# Neural-network predictions for possibly hypothetical materials (not calculations)

Crystal	Space group	Method	Remark	Result
zirconium tantalum nitride (Zr3Ta3N5)	Cm	ML-DFT-r2SCAN	-	shear elastic modulus 153 GPa
Zn3PbPtO6	R-3c	ML-DFT-r2SCAN	without LO-TO splitting	highest optical phonon frequency at Γ 654 cm^-1
amorphous In2O3–ZnO–CaO (46 mol% In2O3, 36.5 mol% ZnO, 17.5 mol% CaO)	-	ML-r2SCAN+rVV10	a learned potential made the glass	density ρ 6.19 g/cm³
amorphous HfO2-SrO (molar ratio 80:20)	-	ML-r2SCAN+rVV10	a learned potential made the glass	density ρ 8.37 g/cm³